Properties predicted by machine learning for real and hypothetical materials:

When iodine in tantalum at 450 K is calculated with ML-r²SCAN, the free energy of segregation to grain boundaries is -1.27 eV.
When yttrium in palladium at 600 K is calculated with ML-r²SCAN, the free energy of segregation to grain boundaries is -0.44 eV.
We ran ML-r²SCAN on monoclinic CrSnS12 [No. 10] and found that its estimated band gap is 0.19 eV.
When amorphous B30Si29Ca22Al19 oxide is calculated with ML-r2SCAN+rVV10 (remark: a learned potential made the glass), the formation energy is -3.00 eV/atom.
When a vacant O site (VO) in monoclinic Li6Ho(FeO3)3 [No. 14] (optimal growth conditions for forming the defect) is calculated with ML-r2SCAN with HSE06 band edges (remark: further charges may be stable), the formation energy with Fermi level in mid gap is 1.33 eV.
We ran ML-r²SCAN on Al2In9Ga3Ag3 [P-6] and found that its phonon-limited resistivity at 300 K is 23.3 μΩ cm.
When hexagonal Ba2CrIO6 [No. 194] is calculated with ML-r2SCAN+U, the mean linear thermal expansion at 300 K is 12.4 ppm/K.
We ran ML-r2SCAN+rVV10 on amorphous Zr40Si41Mn19 oxide (remark: a learned potential made the glass) and found that its formation energy is -3.06 eV/atom.